Estimated by a model fitted to DFT

- Fm-3m Pt(100) on Fm-3m ScSe(100): ML-estimated r2SCAN+rVV10 work of separation 3.68 J/m²
- hexagonal Pt2Si3(0001)/β-BaO2H2(001): ML-estimated r2SCAN+rVV10 (remark: this method failed a lab check: work of separation) work of separation 1.19 J/m²
- orthorhombic Te2SO7(110)/orthorhombic MgB4(001): ML-estimated r2SCAN+rVV10 work of separation 1.95 J/m²
- β′-NbRu(111)/monoclinic TaSb2(10-1): ML-estimated r2SCAN+rVV10 work of separation 2.94 J/m²
- Ibam SiSe2(010) on R3m GeTe(11-20): ML-estimated r2SCAN+rVV10 work of separation 0.24 J/m²
- hexagonal TaSi2(10-10)/cubic CoSi2(110): ML-estimated r2SCAN+rVV10 work of separation 3.5 J/m²
- rhombohedral Bi3Se4(0001)/bcc Mo(110): ML-estimated r2SCAN+rVV10 work of separation 2.55 J/m²
- hexagonal Sm(0001)/hexagonal BeO(11-20): ML-estimated r2SCAN+rVV10 (remark: this method failed a lab check: work of separation) work of separation 1.06 J/m²
- P63/mmc PtSn(10-10) on Fd-3m Ge(110): ML-estimated r2SCAN+rVV10 (remark: this method failed a lab check: work of separation) work of separation 2.06 J/m²
- P63/mmc Ta3AlC2(0001) on Pnma GdGaO3(110): ML-estimated r2SCAN+rVV10 (remark: this method failed a lab check: work of separation) work of separation 2.61 J/m²
- cubic La(111)/hexagonal TaSi2(10-10): ML-estimated r2SCAN+rVV10 work of separation 3.09 J/m²
- cubic Ir(111)/orthorhombic SrNbO3(010): ML-estimated r2SCAN+rVV10 work of separation 3.18 J/m²